Estimates, from a fitted model

For each compound: ML-estimated forbidden gap [eV]; ML-estimated thermal conductivity [W/(m K)]; ML-estimated formation enthalpy [eV/atom]
In₀.₈Br₀.₂N: 1.7 9.9 -0.12
Ga₁.₆Cu₀.₆Se₂.₄: 1.7 3.72 -0.66
Eu₀.₉₇Gd₀.₀₃VO₄: 3.3 4.46 -3.07
Al0.85Ga0.15As0.39Sb0.61: 1.5 8.7 -0.38
Sr₄Sb₂S₆O₂₁: 4.6 1.32 -2.08
PtY₃Cl₃O₅: 2.5 2.06 -2.77
AlTlTe₂ (I-42d): 1.4 0.62 -0.52
Sm₂BaO₄: 4.7 1.91 -3.56
LiSi1.85Zr0.15N3: 5.4 11.6 -1.33
Sn₂BaSeS₄: 2.2 0.82 -1.00
Ag0.22Ho1.78S2.6: 2.4 1.27 -2.19
CuZn₆S₈: 2.1 3.52 -0.85
BaZrS₁.₃Se₁.₇: 1.5 1.09 -2.00
Sb₆IrRu: 0.31 4.28 -0.33
HgAgNdSe₃: 1.5 0.52 -1.02
HgAg2SiSe4: 1.5 0.328 -0.32
La₄Ge₃Se₆O₆: 2.5 1.53 -2.26
La₀.₂₅Sm₀.₇₅OI: 4.3 2.11 -3.00
Cs₃Bi₁.₇Sb₀.₃Cl₉: 3.0 0.298 -1.62
Tl2CdCl4: 3.7 0.482 -1.19
Cs₂Si₀.₀₂Ge₀.₉₈P₂: 1.7 1.14 -0.52
CaZn₂V₂O₈: 3.0 1.82 -2.45
LaHfNO2: 3.0 4.62 -3.13
Nd₈Sb₂S₁₅: 2.1 0.84 -1.94
BaZn0.75Ni0.25SO: 2.4 1.35 -2.01
CrBa₂SbS₅: 1.4 0.75 -1.41
Zn₂.₈Ca₀.₂V₂O₈ (P2₁/c): 2.9 2.35 -2.21
BiC₃S₉Sc: 2.2 1.51 -0.33
O₁₆H₂₂Cl₆F₂N₂Sn: 4.3 1.11 -0.75
InCd₆Ba₃Sb₇: 0.28 0.88 -0.55
VAg(BrO4)2: 2.2 0.99 -0.49
Y₂SiNiTe₂F₈: 2.6 1.54 -3.11